Within ML-DFT (r2SCAN), the (0001) surface plane of zirconium vanadium carbide Zr<sub>5</sub>V<sub>3</sub>C (P6<sub>3</sub>/mcm, #193) is found to have a work function of 3.47 eV. Zr2Rh2Sn (P4/mbm) was studied in ML-DFT (r2SCAN), where its plasma frequency equals 3.61 eV. Within an ML model of a dielectric-dependent hybrid+SOC, NaNbO3/SrHfO3 on KSbO3(001) (remark: this method failed a lab check) is found to have a hole barrier from the first layer into the second of 0.44 eV. Within ML-r2SCAN+rVV10, the gallium hafnium selenide GaHf<sub>4</sub>Se<sub>8</sub> (R-3m, #166) is found to have a predicted band gap of 0.00 eV. amorphous Ga<sub>40</sub>Y<sub>2.6</sub>O<sub>44.8</sub>N<sub>12.6</sub> was studied in ML-DFT (r2SCAN) (remark: a learned potential made the glass), where its formation energy equals -1.95 eV/atom. Within ML-hybrid DFT (HSE06), the vanadium vacancy (Vac<sub>V</sub>) in Ag<sub>3</sub>VO<sub>3</sub>Te (R3m, #160) (remark: further charges may be stable) is found to have a transition level above valence band (+1/0) of 0.43 eV. Within ML-r2SCAN with HSE06 band edges, a Fe atom occupying a Si lattice site (Fe<sub>Si</sub>) in sanbornite (BaSi<sub>2</sub>O<sub>5</sub>) (under the most favorable growth conditions for the defect) (remark: further charges may be stable) is found to have a formation energy with Fermi level in mid gap of 1.01 eV. Within ML-r2SCAN+rVV10 with HSE06 band edges, I4/mmm TiAl3(112) on C2/c Ta2O5(100) (remark: this method failed a lab check) is found to have an electron barrier of 0.56 eV. Within ML-HSE06+SOC, Al0.1875Ga0.8125Sb/Hg0.1875Zn0.8125S0.5Se0.5 on Al0.9375Ga0.0625Sb(001) (remark: this method failed a lab check) is found to have an electron barrier from the first layer into the second of -0.69 eV. amorphous Ti<sub>24</sub>Zr<sub>12.4</sub>O<sub>45.2</sub>N<sub>18.4</sub> was studied in ML-r2SCAN with HSE06's shift (remark: a learned potential made the glass; this method failed a lab check), where its predicted Tauc gap equals 3.20 eV. intermetallic Ni<sub>11</sub>Cu (P-62m, #189) was studied in ML-DFT (r2SCAN), where its shear modulus equals 91 GPa. intermetallic LiPr<sub>2</sub>Ir<sub>2</sub> (Immm, #71) was studied in ML-DFT (r2SCAN), where its bulk modulus equals 91 GPa. amorphous Ni51Zn49 oxide was studied in ML-DFT (r2SCAN) (remark: a learned potential made the glass), where its static dielectric constant equals 12.8. Zr<sub>2</sub>BN (P4/mmm, #123) was studied in ML-DFT (r2SCAN), where its predicted band gap equals 0.00 eV. Within ML-DFT (r2SCAN), intermetallic Mg<sub>2</sub>AgAl<sub>3</sub> (P6<sub>3</sub>/mmc, #194) is found to have a plasma frequency of 5.58 eV. Within ML-r2SCAN+rVV10, BL HfTiTe<sub>4</sub> (remark: this method failed a lab check) is found to have a work of separation of 0.338 J/m². BaDy2CoO5 (P31m) was studied in ML-r2SCAN+U and HSE06, where its electronic permittivity equals 4.04. Within ML-r2SCAN+rVV10, RbCl(100) grown on BaMg<sub>2</sub>Bi<sub>2</sub>(0001) (remark: this method failed a lab check) is found to have a work of separation of 0.40 J/m². Within ML-DFT (r2SCAN), a-SiO<sub>2</sub>/(Sc,Na)O<sub>x</sub>/a-HfO<sub>2</sub> (Sc:Na = 50:50 in the interlayer) (remark: a learned potential made the glass; this method failed a lab check; the HfO2 is largely crystalline) is found to have a threshold shift of -0.963 V. Ag migration by the vacancy mechanism in Ag2B2TeS3 (C2) (charge: 1, path: the easiest) was studied in ML-r2SCAN on a learned potential's paths, where its migration barrier equals 0.25 eV. the Co(10-10)–1L-Bi<sub>2</sub>Te<sub>3</sub> interface was studied in ML-r2SCAN+rVV10, where its unrelaxed work of separation equals 2.18 J/m². the P<sub>0.6</sub>Hf<sub>0.4</sub>O<sub>2.3</sub>/GaN interface was studied in ML-r2SCAN with hybrid band edges (remark: a learned potential made the glass; this method failed a lab check), where its electron barrier equals 3.71 eV. Within ML-hybrid DFT (HSE06), Sn3Pb2S10 (P-31m) is found to have an electronic permittivity of 7.59. Within ML-hybrid DFT (HSE06), the strontium titanium oxide Sr<sub>2</sub>Ti<sub>2</sub>O<sub>5</sub> (C2/m, #12) is found to have a predicted band gap of 0.78 eV.